NpPuI6 (space group #5) / ML-r2SCAN+U / effective mass of a hole (m*_h): 7.8 m0